- KAgIrF6 in P-31c: ML-r2SCAN conduction-band effective mass 24 mₑ
- YMoBO6 in P2_1/c, No. 14: ML-r2SCAN conduction-band effective mass 6 mₑ
- LaVO4 in I41/amd: ML-r2SCAN conduction-band effective mass 1.2 mₑ
- Sr3CaMn2Sn2MoO15 in P-1: ML-r2SCAN+U conduction-band effective mass 1.1 mₑ
- RbU2CdCuO8 in P2_1, No. 4: ML-r2SCAN+U conduction-band effective mass 20 mₑ
- BaMn6Sn7O20 in P-1, No. 2: ML-r2SCAN+U conduction-band effective mass 0.3 mₑ
- ZnIn3GaAs2Se5S in P21: ML-r2SCAN conduction-band effective mass 0.27 mₑ
- GaSeF in Pm, No. 6: ML-r2SCAN+rVV10 conduction-band effective mass 0.3 mₑ